These calculated values have been blurred a little, so none is exact

Within approximate r2SCAN, P substituting As and migrating via a As vacancy in the -1 charge state in AlAs (zinc-blende) is found to have an activation energy for migration (in all three dimensions) of 2.59 eV.
Interstitial N with charge 0 in GaAs (F-43m) (zinc-blende, unpaired electrons: 1) was studied in approximate r2SCAN, where its diffusion barrier (in all three dimensions) equals 1.15 eV.
Ru migration by the interstitial mechanism in AlN (P63mc) (wurtzite, charge +2) was studied in approximate HSE06, where its migration barrier (within the (0 0 1) plane) equals 3.41 eV.
Be_i carrying total charge +2 in Sc2O3 (Ia-3) (bixbyite) was studied in approximate r2SCAN, where its migration barrier (in all three dimensions) equals 1.72 eV.
Within approximate r2SCAN, the interstitial Cu atom with charge +1 in GaSb (zinc-blende) is found to have a kinetic barrier to long-range diffusion (in all three dimensions) of 0.3 eV.
Mobile interstitial B carrying total charge -1 in WS2 (P63/mmc) (bulk 2H) was studied in approximate r2SCAN, where its migration barrier (within the (0 0 1) plane) equals 1.63 eV.
Within approximate HSE06, interstitial Ge atoms in charge state +2 in Cu2O (cuprite) is found to have a migration enthalpy (in all three dimensions) of 0.02 eV.
Within approximate HSE06, As_int carrying total charge -1 in MgO (rock-salt) is found to have a migration energy (in all three dimensions) of 0.73 eV.
The +1 state of diffusing Fe interstitials in WSe2 (P63/mmc) (bulk 2H, unpaired electrons: 3) was studied in approximate r2SCAN, where its migration energy (within the (0 0 1) plane) equals 0.74 eV.
Within approximate r2SCAN, the interstitial He atom in Cu (Fm-3m) (fcc) is found to have an energy barrier for diffusion (excluding formation) (in all three dimensions) of 0.67 eV.
Within approximate HSE06, Ca interstitial with charge +2 in LiTaO3 (R3c) (rhombohedral) (remark: In r2SCAN the search met a form with two or more host atoms on other elements' sites, 3.2 eV under the path's top) is found to have a hopping barrier for long-range diffusion (in all three dimensions) of 4.12 eV.
Within approximate HSE06, Ti on interstitial sites with charge +2 in bulk 2H-MoS2 (unpaired electrons: 2) (remark: r2SCAN's barrier changed by -0.16 eV from the smaller supercell to the larger, so it may not be converged in the cell's size) is found to have a migration energy (within the (0 0 1) plane) of 1.18 eV.